At the ML-HSE06 level, SrAgBr6 (space group P-1) shows an estimated band-gap energy of 0.95 eV.
According to ML-HSE06, InHF₂ (space group I4/mcm) has an estimated band-gap energy of 3.18 eV.
At the ML-HSE06 level, CuBiAgF₆ (space group C2/c) shows an estimated band-gap energy of 3.43 eV.
According to ML-HSE06, Te₁₀H₁₂N₈O₄ (space group C2/c) has an estimated band-gap energy of 1.64 eV.
According to ML-HSE06, KNdC₂O₆ (space group Pmn2₁) (remark: 4f levels left out) has an estimated band-gap energy of 6.41 eV.
According to ML-HSE06, EuTc2O8 (space group P-3m1) has an estimated band-gap energy of 0.47 eV.
At the ML-HSE06 level, SrGe₂S₂ (space group P3̄m1) shows an estimated band-gap energy of 0.19 eV.
According to ML-HSE06, NbTaCTe₂ (space group P3m1) has an estimated band-gap energy of 0.00 eV.
At the ML-G0W0 with spin-orbit coupling level, ZnMgNa₂P₂ (space group Pna2₁) shows an estimated band-gap energy of 2.23 eV.
According to ML-HSE06, Yb₃Cs₃Se₂O₄ (space group Pc) has an estimated band-gap energy of 2.56 eV.
According to ML-HSE06, Mo₂TlLiS₇O₂ (space group P2₁) has an estimated band-gap energy of 2.22 eV.
According to ML-GW (G0W0 from r²SCAN), AgGaSSe (space group Cmmm) has an estimated band-gap energy of 1.52 eV.